crystal; symmetry; system; method; remark; result
rhombohedral K₂Pb(OH)₆; R3̄; -; ML-r2SCAN; without LO-TO splitting; highest optical phonon frequency at Γ 3575 cm⁻¹
orthorhombic ordered Bi₂Se₁.₅Te₁.₅; Pmc2₁; (101) surface; ML-r2SCAN+rVV10; -; γ_surf 0.4 J m⁻²
melt-quenched amorphous Ge–Se–S (23 at.% Ge, 73 at.% Se and 4 at.% S); -; -; ML-r2SCAN with HSE06's shift; "a learned potential made the glass; this method failed a lab check"; estimated Tauc-plot optical bandgap 1.8 eV
amorphous SiO₂/HfO₂ with a mixed-oxide dipole layer (50% La, 50% P); -; -; ML-r2SCAN; "a learned potential made the glass; this method failed a lab check; the HfO2 is largely crystalline"; gate threshold voltage shift -0.49 V
melt-quenched amorphous Sn–Si–Te–Se (8 at.% Sn, 25 at.% Si, 55 at.% Te and 12 at.% Se); -; -; ML-r2SCAN with HSE06's shift; "a learned potential made the glass; this method failed a lab check"; estimated Tauc-plot optical bandgap 1.0 eV
orthorhombic S₁₅H₉N; Fdd2; -; ML-r2SCAN+rVV10; -; bulk modulus K 10 GPa
monoclinic LaGaMn₂O₆; P2₁/c; -; ML-r2SCAN+U+rVV10; -; estimated E_g 1.0 eV
trigonal CoGa₅(BO₃)₆; P3̄; -; ML-r2SCAN; -; bulk modulus K 227 GPa